Q: What does ML-r2SCAN+rVV10 with HSE06 band edges give for Pm-3m HoRh(110) on Fd-3m Si(111), fit 2 (remark: this method failed a lab check; 4f levels left out)?
A: The Schottky barrier to the conduction band is 0.48 eV.

Q: What does ML-r2SCAN+rVV10 with HSE06 band edges give for Fm-3m HfN(100) on Pm-3m Ca3PN(100), fit 3 (remark: this method failed a lab check)?
A: The Schottky barrier to the conduction band is 0.69 eV.

Task: estimate the ML-r2SCAN+rVV10 with HSE06 band edges result for the TiRe(100)/LiI(110) interface (remark: this method failed a lab check).
Answer: Schottky barrier to the conduction band 1.98 eV

Q: What does ML-r2SCAN+rVV10 with HSE06 band edges give for the Ta<sub>3</sub>Al<sub>2</sub>C(100)/InGaN<sub>2</sub>(110) [wurtzite (10-10)] interface (remark: this method failed a lab check)?
A: The Schottky barrier to the conduction band is -0.25 eV.

Task: estimate the ML-r2SCAN+rVV10 with HSE06 band edges result for the CoGe(100)/Li<sub>2</sub>O(111) interface (remark: this method failed a lab check).
Answer: Schottky barrier to the conduction band 4.20 eV

Task: estimate the ML-r2SCAN+rVV10 with HSE06 band edges result for the PrCd(100)/YScO<sub>3</sub>(100) interface (remark: this method failed a lab check; 4f levels left out).
Answer: Schottky barrier to the conduction band 1.61 eV

Task: estimate the ML-r2SCAN+rVV10 with HSE06 band edges result for the Hf(0001)/trigonal Si<sub>3</sub>N<sub>4</sub>(10-10) interface (remark: this method failed a lab check).
Answer: Schottky barrier to the conduction band 3.50 eV

Task: estimate the ML-r2SCAN+rVV10 with HSE06 band edges result for the Al(100)/VFeSb(110) interface (remark: this method failed a lab check).
Answer: Schottky barrier to the conduction band 0.53 eV

Q: What does ML-r2SCAN+rVV10 with HSE06 band edges give for Immm Nb3B4(011) on Fm-3m RbI(100) (remark: this method failed a lab check)?
A: The Schottky barrier to the conduction band is 0.91 eV.

Q: What does ML-r2SCAN+rVV10 with HSE06 band edges give for Fm-3m Cu(111) on P63mc KSnAs(10-10) (remark: this method failed a lab check)?
A: The Schottky barrier to the conduction band is 0.87 eV.

Task: estimate the ML-r2SCAN+rVV10 with HSE06 band edges result for the Ni<sub>3</sub>S<sub>2</sub>(10-11)/4H SiC(10-10) interface (remark: this method failed a lab check).
Answer: Schottky barrier to the conduction band 1.75 eV

Q: What does ML-r2SCAN+rVV10 with HSE06 band edges give for the Pt(111)/Ca<sub>2</sub>AsI(0001) interface (remark: this method failed a lab check)?
A: The Schottky barrier to the conduction band is 1.69 eV.

Q: What does ML-r2SCAN+rVV10 with HSE06 band edges give for the BaAg<sub>2</sub>(011)/BaMg<sub>2</sub>P<sub>2</sub>(0001) interface (remark: this method failed a lab check)?
A: The Schottky barrier to the conduction band is 0.32 eV.

Task: estimate the ML-r2SCAN+rVV10 with HSE06 band edges result for the Sb<sub>2</sub>Te(0001)/Cu<sub>2</sub>HgSiTe<sub>4</sub>(110) interface (remark: this method failed a lab check).
Answer: Schottky barrier to the conduction band 0.32 eV

Task: estimate the ML-r2SCAN+rVV10 with HSE06 band edges result for the YbSi<sub>2</sub>(10-11)/RbAu(110) interface (remark: this method failed a lab check).
Answer: Schottky barrier to the conduction band -0.15 eV

Task: estimate the ML-r2SCAN+rVV10 with HSE06 band edges result for the HfRu(110)/Cu<sub>2</sub>SiS<sub>3</sub>(010) interface (remark: this method failed a lab check).
Answer: Schottky barrier to the conduction band 1.17 eV

Q: What does ML-r2SCAN+rVV10 with HSE06 band edges give for the Ti<sub>2</sub>InN(0001)/LiCl(100) interface (remark: this method failed a lab check)?
A: The Schottky barrier to the conduction band is 2.59 eV.

Q: What does ML-r2SCAN+rVV10 with HSE06 band edges give for the ZrSi<sub>2</sub>(010)/Nd<sub>2</sub>O<sub>2</sub>S(0001) interface (remark: this method failed a lab check; 4f levels left out)?
A: The Schottky barrier to the conduction band is 0.79 eV.

Task: estimate the ML-r2SCAN+rVV10 with HSE06 band edges result for Pnma TiSi(110) on Ia-3 Gd2O3(110) (remark: this method failed a lab check; 4f levels left out).
Answer: Schottky barrier to the conduction band 1.31 eV

Q: What does ML-r2SCAN+rVV10 with HSE06 band edges give for Cmcm ScSi(111) on Fm-3m PbS(100) (remark: this method failed a lab check)?
A: The Schottky barrier to the conduction band is -0.28 eV.

Q: What does ML-r2SCAN+rVV10 with HSE06 band edges give for the LaS(100)/CaTe(100) interface (remark: this method failed a lab check)?
A: The Schottky barrier to the conduction band is 0.10 eV.

Task: estimate the ML-r2SCAN+rVV10 with HSE06 band edges result for the ZrIr<sub>3</sub>(111)/monoclinic Al<sub>2</sub>O<sub>3</sub>(100) interface (remark: this method failed a lab check).
Answer: Schottky barrier to the conduction band 2.48 eV

Task: estimate the ML-r2SCAN+rVV10 with HSE06 band edges result for the TiSi(110)/Gd<sub>3</sub>NbO<sub>7</sub>(010) interface (remark: this method failed a lab check; 4f levels left out).
Answer: Schottky barrier to the conduction band 1.06 eV

Q: What does ML-r2SCAN+rVV10 with HSE06 band edges give for the FePt(100)/Ba<sub>2</sub>PdF<sub>6</sub>(100) interface (remark: this method failed a lab check)?
A: The Schottky barrier to the conduction band is 1.27 eV.